{"compound": "Na6PuO6", "space_group": "R-3", "method": "ML-r²SCAN", "gap to the next-higher conduction band in the same spin channel [eV]": 0.0}
{"compound": "Cs2NaCuF6", "space_group": "Fm-3m", "method": "ML-r²SCAN", "gap to the next-higher conduction band in the same spin channel [eV]": 0.0}
{"compound": "NiBaVF6", "space_group": "P-31c", "method": "ML-r2SCAN+U", "gap to the next-higher conduction band in the same spin channel [eV]": 0.0}
{"compound": "NiH2I2", "space_group": "C2/m", "method": "ML-r2SCAN+U+rVV10", "gap to the next-higher conduction band in the same spin channel [eV]": 0.1}